Calculated results with some random noise added

1. diamond cubic Si (space group Fd-3m), complex of N replacing a Si atom and substitutional Zn on the Si sublattice: approximate HSE06 binding energy (positive if they attract) (Fermi level at the conduction band's bottom) 1.07 eV
2. fluorite CaF2, Ni_Ca + V_Ca complex in the -2 charge state, unpaired electrons: 2: approximate HSE06 diffusion barrier (in all three dimensions) 1.83 eV
3. θ-Al2O3, complex of a single Al vacancy and a vacancy on the O sublattice at nearest-neighbour separation: approximate HSE06 +1/0 level, VBM-referenced 0.76 eV
4. β-Ga2O3, single Ge atom replacing Ga adjacent to Zr occupying one Ga site: approximate HSE06 binding energy with pair and constituents neutral -0.46 eV
5. 2H-AlN, Li_Al-Zn_Al complex: approximate HSE06 -1/-2 level relative to the VBM 1.35 eV
6. α-quartz SiO2, single O vacancy and the H interstitial side by side: approximate HSE06 (remark: v_O–H_i(+3) is lower with its parts further apart; v_O–H_i(+3) may not be converged) E(+3/+1) − E_VBM 0.85 eV
7. HfZrO4 (space group Pc), complex of Y at a site normally held by Zr and Sc substituting for Hf at nearest-neighbour separation, an ordered alloy: approximate HSE06 binding energy of the neutral pair 0.81 eV
8. alpha-quartz GeO2, P atom occupying a Ge site paired with Y on the Ge site: approximate HSE06 (remark: Y_Ge can rearrange into a lower defect) fixed-charge binding energy (q = 0) 1.41 eV
9. monoclinic HfO2, O vacancy and a vacancy on the Hf sublattice side by side: approximate HSE06 (remark: v_Hf(-4) may not be converged) binding energy (positive if they attract) (v_Hf(-4) + v_O(+2) → v_Hf–v_O(-2)) 3.3 eV
10. crystalline InGaZnO4, with Ga and Zn ordered in rows, 1NN complex of an interstitial F atom with N substituting for O: approximate HSE06 (remark: N_O–F_i(+2) can rearrange into a lower defect; N_O–F_i(+1) can rearrange into a lower defect; the host may rearrange around N_O–F_i(+1); N_O–F_i can rearrange into a lower defect) E(+2/+1) − E_VBM 0.21 eV
11. cuprite Cu2O, extra H atom between lattice sites with Zn occupying one Cu site as its nearest neighbour: approximate HSE06 pair binding energy (Zn_Cu(0) + H_i(0) → Zn_Cu–H_i(0)) 1.32 eV
12. In2O3 (space group Ia-3), -4 state of Ca(In) diffusing via V(In), bixbyite: approximate r2SCAN (remark: The guest and the vacancy have formal charges of one sign, so they may repel, and be kept together only by the definition) migration barrier (in all three dimensions) 2.15 eV
13. romarchite (SnO), F_O-Y_Sn pair: approximate HSE06 (remark: F_O–Y_Sn(+2) has rearranged away from the named sites) complex binding energy, F_O(+1) + Y_Sn(+1) → F_O–Y_Sn(+2) -0.09 eV
14. cubic BN, single B vacancy in the first coordination shell of Mg on the B sublattice: approximate HSE06 (remark: Mg_B–v_B(-4) may not be converged; Mg_B–v_B can rearrange into a lower defect) transition level for -3/-4 relative to the VBM 5.21 eV
15. 4H-SiC, C_Si-O_i pair: approximate HSE06 (remark: C_Si–O_i can rearrange into a lower defect) pair binding energy for a Fermi level at mid-gap 1.18 eV
16. zinc-blende InP, single Se atom replacing P as a nearest neighbour of one Si atom in place of a host In atom: approximate HSE06 binding energy, neutral complex from neutral partners -1.14 eV
17. monoclinic ZrO2, first-neighbour pair formed by Ga substituting for Zr and Al on the Zr sublattice: approximate HSE06 location of ε(0/-2) above the valence band edge 1.04 eV